Neural-network predictions (not simulated directly).

1L-antimonene supported on Pt3Sn(111)
functional: ML-r2SCAN+rVV10 with HSE06 band edges
remark: this method failed a lab check
n-type barrier height: 0.8 eV

hexagonal ZnO(10-10) on hexagonal CdS(10-10)
functional: ML-r2SCAN+rVV10 with HSE06 band edges
valence band offset Ev(ZnO) − Ev(CdS): -0.6 eV

orthorhombic Al3Nb2 in Fdd2, no. 43
functional: ML-r2SCAN
intraband plasma frequency: 3.3 eV

1L-α-In2Se3 (tetrahedral In down) supported on Mo(111)
functional: ML-r2SCAN+rVV10 with HSE06 band edges
remark: this method failed a lab check
n-type barrier height: 0.4 eV

monoclinic FeRhSi2 in P2_1, no. 4, V_Fe⁰, Fe-rich
functional: ML-r2SCAN
E_form: 0.9 eV

triclinic Al4Au2Ca3 in P1, no. 1
functional: ML-r2SCAN
intraband plasma frequency: 3.6 eV

orthorhombic Mg3N4W in Fmm2, no. 42
functional: ML-r2SCAN
rigidity modulus: 80 GPa

monoclinic AlSe4Ta in P2/m, no. 10
functional: ML-r2SCAN+rVV10
estimated energy gap: 0.0 eV

Mn3Cu2 in I4/mmm, (112) surface
functional: ML-r2SCAN
γ_surf: 1.8 J/m²

CdV/ZrO2 interface
functional: ML-r2SCAN
remark: a learned potential made the glass
W_sep (unrelaxed): 1.0 J/m²

hexagonal Cu4GaSn in P-6m2, no. 187
functional: ML-r2SCAN
bulk modulus B: 119 GPa

RuPSe in P21/c, O on Se's site
functional: ML-r2SCAN with HSE06 band edges
remark: further charges may be stable
E(+1/0) - E_VBM: 0.3 eV

amorphous Co50Al34Ba16 oxynitride with 10% N
functional: ML-r2SCAN
remark: a learned potential made the glass
static k value: 11

tetragonal NSc2ThTi in P4/mmm, no. 123
functional: ML-r2SCAN
formation enthalpy: -0.7 eV atom⁻¹

cubic InRh3(111) slab in Pm-3m, no. 221
functional: ML-RPBE
hydrogen adsorption energy calculated with the RPBE functional: -0.5 eV

cubic SrTl(110) contact on hexagonal ZnO(0001)B, coincidence cell 2
functional: ML-r2SCAN+rVV10 with HSE06 band edges
remark: this method failed a lab check
n-type barrier height: -0.1 eV